Surrogate-model predictions for possibly hypothetical materials.

Q: What does ML-DFT-HSE06 give for SiPt$_{5}$V (Cm, #8)?
A: The predicted band gap E$_{g}$ is 0.0 eV.